Estimates, from a fitted model

For each compound: ML-estimated shear modulus [GPa]; ML-estimated highest optical phonon frequency [cm^-1]; ML-estimated Debye temperature [K]; ML-estimated melting temperature [K]
Lu2BaAl2O7 = 90 807 473 2094
Hf2Ni0.95Os0.05 = 30 218 195 1577
Na0.04K0.96CoF3 = 38 442 437 1216
ZrAg5C8N8 = 10 2147 185 611
Si0.89Sb0.11 = 53 506 468 1308
CrCoCu = 80 292 441 1363
Cr2CuC = 90 680 490 1535
Eu2MgSb2 = 27 212 210 1503